Surrogate-model predictions

| Crystal | Space group | Case | Functional | Remark | Result |
|---|---|---|---|---|---|
| monoclinic HfO2 | - | As in place of one Hf atom paired with a vacancy on the Hf site | ML-HSE06 | - | binding energy (positive if they attract) (As_Hf(+1) + v_Hf(0) → As_Hf–v_Hf(+1)) 0.46 eV |
| θ-Al2O3 | - | Nb on Al's site next to Sb on Al's site | ML-predicted HSE06 | - | binding energy (positive if they attract) (Nb_Al(-1) + Sb_Al(-1) → Nb_Al–Sb_Al(-2)) 0.92 eV |
| InGaZnO4 | P2/m | Li at a site normally held by Ga next to a single K atom replacing Ga, an ordered alloy | surrogate HSE06 | shallow levels aren't counted | ε(0/-1) − E_V 1.39 eV |
| cubic Sc2O3 | - | Li on Sc's site next to a vacancy of Sc | ML-estimated HSE06 | shallow levels aren't counted | transition level below conduction band (-3/-5) 3.2 eV |
| InP | - | C_P–V_P pair, q = -2, zinc-blende | estimated r2SCAN | - | migration barrier 2.17 eV |
| hafnon, HfSiO4 | - | Zn occupying one Si site as a nearest neighbour of Sc substituting for Hf | surrogate HSE06 | shallow levels aren't counted | E_C − ε(0/-1) 6.34 eV |
| cuprite Cu2O | - | magnesium substituting for copper next to interstitial fluorine | surrogate HSE06 | - | fixed-charge binding energy for Mg_Cu(+1) + F_i(-1) → Mg_Cu–F_i(0) 1.14 eV |
| ZnS | F-43m | N_S-V_S pair, q = +1, zinc-blende | estimated r2SCAN | - | long-range migration barrier 2.02 eV |
| monoclinic ZrO2 | - | complex of Y substituting for Zr and a Cu interstitial | estimated HSE06 | shallow levels aren't counted | transition level below conduction band (0/-2) 0.45 eV |
| diamond-cubic Ge | Fd-3m | F interstitial with a single B atom replacing Ge as its nearest neighbour | ML-HSE06 | - | complex binding energy, B_Ge(-1) + F_i(+1) → B_Ge–F_i(0) 0.72 eV |
| SiC | F-43m | cobalt migration by the vacancy mechanism, 3C, on Si's site, paired with a vacancy of Si, charge +3 | surrogate r2SCAN | - | migration enthalpy 6.06 eV |
| β-Ga2O3 | C2/m | complex of iron at a gallium site and interstitial iron | ML-predicted HSE06 | - | pair binding energy (Fe_Ga(0) + Fe_i(+1) → Fe_Ga–Fe_i(+1)) 0.26 eV |
| β-Si3N4 | - | Nb at a site normally held by Si immediately neighbouring a single Na atom replacing Si | ML-estimated HSE06 | shallow levels aren't counted | -2/-3 thermodynamic level (from VBM) 4.83 eV |
| B4 ZnO | - | Ca on the Zn sublattice paired with a single Nb atom replacing Zn at nearest-neighbour distance | ML-HSE06 | - | neutral-state association energy 0.09 eV |
| fluorite CeO2 | - | nearest-neighbor pair of a Li atom occupying a Ce site and La substituting for Ce | ML-predicted HSE06 | shallow levels aren't counted | distance of the -2/-4 level below the conduction band 1.76 eV |
| wurtzite AlN | - | germanium atom occupying an aluminum site next to a Mn_Al substitution | ML-HSE06 | - | fixed-charge binding energy for Ge_Al(+1) + Mn_Al(0) → Ge_Al–Mn_Al(+1) 0.06 eV |